Machine-learning estimates, not calculations

According to ML-predicted r2SCAN+rVV10, the cadmium selenide (100) (F-43m)/zinc sulfide (100) (F-43m) interface has a work of separation of 0.85 J/m².
At the ML-predicted r2SCAN+rVV10 level, the SrAu2O4(100) (I41/a)/cuprous oxide (111) (Pn-3m) interface shows a work of separation of 2.24 J/m².
According to ML-predicted r2SCAN+rVV10, Pnnm PtGe2(101) on P21/c Pt5Se4(001) has a work of separation of 1.33 J/m².
At the ML-predicted r2SCAN+rVV10 level, iridium(111) in contact with lanthanum scandate (010) (remark: this method failed a lab check: a work of adhesion's change between two substrates) shows a work of separation of 1.5 J/m².
At the ML-predicted r2SCAN+rVV10 level, Pm-3m Ni3Ge(100) on Pm-3m TbMg(100) shows a work of separation of 4.03 J/m².
At the ML-predicted r2SCAN+rVV10 level, the niobium nitride (100) (Fm-3m)/sodium yttrium sulfide (10-11) (R-3m) interface (remark: this method failed a lab check: work of separation) shows a work of separation of 0.61 J/m².
According to ML-predicted r2SCAN+rVV10, the erbium arsenide (100) (Fm-3m)/sodium sulfide (111) (Fm-3m) interface (remark: this method failed a lab check: work of separation) has a work of separation of 0.49 J/m².
According to ML-predicted r2SCAN+rVV10, the zirconia(100) (P42/nmc)/CdZnTe2(112) (P-4m2) [zincblende (110)] interface has a work of separation of 0.66 J/m².
According to ML-predicted r2SCAN+rVV10, CuZn(110) in contact with barium sulfate (100) (remark: this method failed a lab check: a work of adhesion's change between two substrates) has a work of separation of 0.51 J/m².
According to ML-predicted r2SCAN+rVV10, the molybdenum(111) (Im-3m)/beryllium telluride (110) (F-43m) interface (remark: this method failed a lab check: work of separation) has a work of separation of 2.29 J/m².
At the ML-predicted r2SCAN+rVV10 level, the YPt3(110) (Pm-3m)/PrMg(110) (Pm-3m) interface shows a work of separation of 4.24 J/m².
According to ML-predicted r2SCAN+rVV10, the platinum manganese (110) (P4/mmm)/tantalum diboride (10-11) (P6/mmm) interface has a work of separation of 3.34 J/m².
According to ML-predicted r2SCAN+rVV10, the scandium disilicate (010) (C2/m)/germanium selenide (100) (Pnma) interface has a work of separation of 0.55 J/m².
At the ML-predicted r2SCAN+rVV10 level, the TaRu(111) (P4/mmm)/zinc hexafluorostannate (01-12) (R-3) interface (remark: this method failed a lab check: work of separation) shows a work of separation of 2.65 J/m².
According to ML-predicted r2SCAN+rVV10, Hf(0001) on MgTiO3(10−14) (ilmenite structure) (remark: this method failed a lab check: a work of adhesion's change between two substrates) has a work of separation of 2.16 J/m².
According to ML-predicted r2SCAN+rVV10, the gold(111) (Fm-3m)/tungsten(100) (Pm-3n) interface has a work of separation of 3.96 J/m².